# Learned estimates of DFT results for real and hypothetical materials (not calculations)

Task: estimate the ML-hybrid DFT (HSE06) result for La4Se7 in P-42m, #111.
Answer: estimated band gap 0.00 eV